Surrogate-model predictions

crystal  method  remark  ideal work of separation [J m⁻²]
Cr5B3(001)/Cu3Au(100) interface  estimated r2SCAN+rVV10  -  4.64
Pb(110)/RbLuO2(0001) interface  estimated r2SCAN+rVV10  this method failed a lab check: work of separation  0.35
Imma BaAg2(011) on R-3m PtCoO2(11-20)  estimated r2SCAN+rVV10  -  2.04
Zr(10-10)/NiGe(011) interface  estimated r2SCAN+rVV10  -  4.62
CuTe(001)/CuAu(001) interface  estimated r2SCAN+rVV10  -  1.45
Pd4S(100)/MgTiO3(01-12) interface  estimated r2SCAN+rVV10  this method failed a lab check: work of separation  1.49
Fm-3m BaSe(100) on Pnma Ca3AsN(100)  estimated r2SCAN+rVV10  -  0.5
Hf(0001) deposited on BaO-terminated BaTiO3(001) (cubic perovskite structure)  estimated r2SCAN+rVV10  this method failed a lab check: a work of adhesion's change between two substrates  1.41
Cu(111)/KPrS2(10-14) interface  estimated r2SCAN+rVV10  this method failed a lab check: work of separation  0.9
Yb(100)/Na(110) interface  estimated r2SCAN+rVV10  -  0.83
ScGe(111)/DyH2(110) interface  estimated r2SCAN+rVV10  -  1.44
TiAl(101)/RbAgO(110) interface  estimated r2SCAN+rVV10  this method failed a lab check: work of separation  1.29
InTaO4(010)/Ca2Si(001) interface  estimated r2SCAN+rVV10  -  1.84
P2/c ScTaO4(110) on F-43m GaSb(110)  estimated r2SCAN+rVV10  -  0.47
rhombohedral Al2O3(0001)/LaOF(100) interface  estimated r2SCAN+rVV10  -  2.23
In(101)/BaMoO4(001) interface  estimated r2SCAN+rVV10  this method failed a lab check: work of separation  0.41